Learned estimates of DFT results (not first-principles results):

We ran ML-r²SCAN on AlH₆LiRb₂ (R3̄m, No. 166) and found that its vibrational free energy (50 K) is 118.2 meV/atom.
We ran ML-r2SCAN+rVV10 on CO3Br (P212121) and found that its vibrational free energy (50 K) is 97.1 meV/atom.
When CeFO (P4/nmm, No. 129) is calculated with ML-r2SCAN+U, the vibrational free energy (50 K) is 46.2 meV/atom.
When ordered GaSb₀.₅P₀.₅ (P4̄m2, No. 115) is calculated with ML-r2SCAN+rVV10, the vibrational free energy (50 K) is 35.3 meV/atom.
When Co3Se8 (R-3) is calculated with ML-r²SCAN, the vibrational free energy (50 K) is 32.8 meV/atom.
We ran ML-r2SCAN+rVV10 on CaI₆Th (P3̄1c, No. 163) and found that its vibrational free energy (50 K) is 12.6 meV/atom.
When F₂HMn₂O₃Rh (Pnma, No. 62) is calculated with ML-r2SCAN+U, the vibrational free energy (50 K) is 87.4 meV/atom.
When Pd3Ag2S (P4132) is calculated with ML-r²SCAN, the vibrational free energy (50 K) is 23.9 meV/atom.
We ran ML-r²SCAN on TeV (P6₃/mmc, No. 194) and found that its vibrational free energy (50 K) is 27.2 meV/atom.
We ran ML-r²SCAN on InO₄Sb (Imma, No. 74) and found that its vibrational free energy (50 K) is 70.1 meV/atom.
We ran ML-r²SCAN on NbAl2ZnCo2Pt2 (P21) and found that its vibrational free energy (50 K) is 35.3 meV/atom.
We ran ML-r²SCAN on TeV₃ (Pm3̄n, No. 223) and found that its vibrational free energy (50 K) is 40.0 meV/atom.
When Co3Sb4O6Cl6 (R3) is calculated with ML-r2SCAN+U, the vibrational free energy (50 K) is 44.4 meV/atom.
We ran ML-r2SCAN+U on MnO₈S₂Sb₅ (P2₁, No. 4) and found that its vibrational free energy (50 K) is 53.1 meV/atom.
We ran ML-r²SCAN on MgNb₂O₆ (C2/m, No. 12) and found that its vibrational free energy (50 K) is 72.7 meV/atom.
When BiCs₃Se₄ (P6̄2m, No. 189) is calculated with ML-r²SCAN, the vibrational free energy (50 K) is 12.7 meV/atom.
We ran ML-r²SCAN on Mg2Ru3O8 (C2/m) and found that its vibrational free energy (50 K) is 71.5 meV/atom.
When AsGaSSe₃ (P1, No. 1) is calculated with ML-r2SCAN+rVV10, the vibrational free energy (50 K) is 31.2 meV/atom.
We ran ML-r2SCAN+U on ClOSc (P4/nmm, No. 129) and found that its vibrational free energy (50 K) is 55.4 meV/atom.
When Mg2(TeO3)Cl2 (Pnma) is calculated with ML-r²SCAN, the vibrational free energy (50 K) is 56.1 meV/atom.
We ran ML-r²SCAN on CrO₆TeV (P3̄1c, No. 163) and found that its vibrational free energy (50 K) is 76.8 meV/atom.
We ran ML-r2SCAN+rVV10 on Bi₂Hg (P3̄m1, No. 164) and found that its vibrational free energy (50 K) is 9.0 meV/atom.
We ran ML-r²SCAN on Ti3In5Te2O10 (R-3m) and found that its vibrational free energy (50 K) is 53.8 meV/atom.
We ran ML-r²SCAN on ordered Tc₂Ge₀.₅Si₀.₅ (P4/mmm, No. 123) and found that its vibrational free energy (50 K) is 40.2 meV/atom.
We ran ML-r²SCAN on Sc3S2 (R-3m) and found that its vibrational free energy (50 K) is 41.6 meV/atom.
When RuTiO4 (Cmmm) is calculated with ML-r²SCAN, the vibrational free energy (50 K) is 72.0 meV/atom.
We ran ML-r2SCAN+rVV10 on AgP2O2H4S (P-1) and found that its vibrational free energy (50 K) is 147.2 meV/atom.
We ran ML-r²SCAN on ScCo (Pm-3m) and found that its vibrational free energy (50 K) is 35.8 meV/atom.
We ran ML-r²SCAN on O₉Sr₃Te₂ (C2/c, No. 15) and found that its vibrational free energy (50 K) is 63.1 meV/atom.
We ran ML-r²SCAN on ScP (Cmmm) and found that its vibrational free energy (50 K) is 45.0 meV/atom.
When Co₁₀Cr₁₅Si₆Ti₅Zn₄ (P4/mmm, No. 123) is calculated with ML-r²SCAN, the vibrational free energy (50 K) is 44.9 meV/atom.
When Ho₃NSe₃ (C2/c, No. 15) is calculated with ML-r²SCAN, the vibrational free energy (50 K) is 32.6 meV/atom.